Estimates, from a fitted model

ML-estimated band gap [eV]:
Cs₂SnBr₅.₅I₀.₅, 2.40
CaP₂Sn, 1.48
NaGaSiO4, 6.16
CsNaCl₂, 7.88
Sr₈Sn₄Se₁₅, 1.80
GeSP3O11, 6.11
BrY₀.₃₉Gd₀.₆₁Se, 2.65
SrSn₂SeS₃, 1.74
Ba2MnCu0.4Ag1.46Se2O2, 1.30
orthorhombic KSrAs₀.₀₂P₀.₉₈S₄ (Pnma), 3.72
La₇As₂Se₁₀SCl₅, 2.13
CsSn₀.₇₇Ge₀.₂₃Br₃, 1.89
Sr₁₅Ca₉Cd₂Si₁₃, 1.08
La2Fe0.066Co0.264AsSe5, 0.98
Na₂ZrSeO₆, 3.78
Sm₂Se₄MoO₁₄, 3.45